Approximate values from a learned model for possibly hypothetical materials (not first-principles results):

With ML-r²SCAN with HSE06's shift, we obtain for non-crystalline Hf0.54Nb0.25Al0.21O2.02 (remark: a learned potential made the glass; this method failed a lab check) a predicted optical band gap E_g from the Tauc plot of 4.38 eV. With ML-r²SCAN with HSE06's shift, we obtain for amorphous Ta94Co6 oxide (remark: a learned potential made the glass; this method failed a lab check) a predicted optical band gap E_g from the Tauc plot of 4.60 eV. With ML-r²SCAN with HSE06's shift, we obtain for amorphous B89Sr11 oxynitride with 67% N (remark: a learned potential made the glass; this method failed a lab check) a predicted optical band gap E_g from the Tauc plot of 4.63 eV. With ML-r²SCAN with HSE06's shift, we obtain for amorphous Ge14Ga19Se39S28 (remark: a learned potential made the glass; this method failed a lab check) a predicted optical band gap E_g from the Tauc plot of 1.77 eV. Calculations on non-crystalline Zr0.85Y0.15O1.925 with ML-r²SCAN with HSE06's shift (remark: a learned potential made the glass; this method failed a lab check) yield a predicted optical band gap E_g from the Tauc plot of 5.11 eV. Calculations on non-crystalline Si0.57K0.25Ge0.18O1.625 with ML-r²SCAN with HSE06's shift (remark: a learned potential made the glass; this method failed a lab check) yield a predicted optical band gap E_g from the Tauc plot of 5.49 eV. Calculations on amorphous La39Zr28Si18Y15 oxide with ML-r²SCAN with HSE06's shift (remark: a learned potential made the glass; this method failed a lab check) yield a predicted optical band gap E_g from the Tauc plot of 5.44 eV. Calculations on non-crystalline Si0.19As0.17Te0.64 with ML-r²SCAN with HSE06's shift (remark: a learned potential made the glass; this method failed a lab check) yield a predicted optical band gap E_g from the Tauc plot of 0.89 eV. With ML-r²SCAN with HSE06's shift, we obtain for amorphous Ni86Si14 oxide (remark: a learned potential made the glass; this method failed a lab check) a predicted optical band gap E_g from the Tauc plot of 4.14 eV. Calculations on non-crystalline Si0.58Zr0.22Hf0.2O2 with ML-r²SCAN with HSE06's shift (remark: a learned potential made the glass; this method failed a lab check) yield a predicted optical band gap E_g from the Tauc plot of 5.79 eV. Calculations on amorphous Sb92Ge8 oxide with ML-r²SCAN with HSE06's shift (remark: a learned potential made the glass; this method failed a lab check) yield a predicted optical band gap E_g from the Tauc plot of 3.00 eV. Calculations on amorphous Sb25Bi33Se42 with ML-r²SCAN with HSE06's shift (remark: a learned potential made the glass; this method failed a lab check) yield a predicted optical band gap E_g from the Tauc plot of 0.86 eV. With ML-r²SCAN with HSE06's shift, we obtain for non-crystalline AlMgOxNy (Al:Mg = 56:44, O:N = 89:11) (remark: a learned potential made the glass; this method failed a lab check) a predicted optical band gap E_g from the Tauc plot of 4.37 eV. Calculations on non-crystalline Al0.49P0.43Ge0.08O1.97 with ML-r²SCAN with HSE06's shift (remark: a learned potential made the glass; this method failed a lab check) yield a predicted optical band gap E_g from the Tauc plot of 6.00 eV. With ML-r²SCAN with HSE06's shift, we obtain for non-crystalline Al0.59Ta0.41O1.91 (remark: a learned potential made the glass; this method failed a lab check) a predicted optical band gap E_g from the Tauc plot of 4.93 eV. Calculations on non-crystalline Si0.36Sb0.24Te0.4 with ML-r²SCAN with HSE06's shift (remark: a learned potential made the glass; this method failed a lab check) yield a predicted optical band gap E_g from the Tauc plot of 0.73 eV. Calculations on non-crystalline HfMgBOxNy (Hf:Mg:B = 61:34:5, O:N = 94:6) with ML-r²SCAN with HSE06's shift (remark: a learned potential made the glass; this method failed a lab check) yield a predicted optical band gap E_g from the Tauc plot of 4.82 eV. With ML-r²SCAN with HSE06's shift, we obtain for non-crystalline Y0.65Ba0.22Te0.13O1.455 (remark: a learned potential made the glass; this method failed a lab check) a predicted optical band gap E_g from the Tauc plot of 4.11 eV. Calculations on amorphous La58Al42 oxide with ML-r²SCAN with HSE06's shift (remark: a learned potential made the glass; this method failed a lab check) yield a predicted optical band gap E_g from the Tauc plot of 5.48 eV. Calculations on non-crystalline Si0.18Se0.72S0.1 with ML-r²SCAN with HSE06's shift (remark: a learned potential made the glass; this method failed a lab check) yield a predicted optical band gap E_g from the Tauc plot of 1.75 eV. With ML-r²SCAN with HSE06's shift, we obtain for non-crystalline Bi0.69Y0.15Ti0.12Zn0.04O1.54 (remark: a learned potential made the glass; this method failed a lab check) a predicted optical band gap E_g from the Tauc plot of 3.23 eV. With ML-r²SCAN with HSE06's shift, we obtain for non-crystalline Ti0.5Ta0.33Al0.17O2.08 (remark: a learned potential made the glass; this method failed a lab check) a predicted optical band gap E_g from the Tauc plot of 4.23 eV. Calculations on amorphous Ge36S39Te17Se8 with ML-r²SCAN with HSE06's shift (remark: a learned potential made the glass; this method failed a lab check) yield a predicted optical band gap E_g from the Tauc plot of 1.15 eV. With ML-r²SCAN with HSE06's shift, we obtain for non-crystalline Zr0.46La0.28Si0.19Hf0.07O1.86 (remark: a learned potential made the glass; this method failed a lab check) a predicted optical band gap E_g from the Tauc plot of 5.39 eV.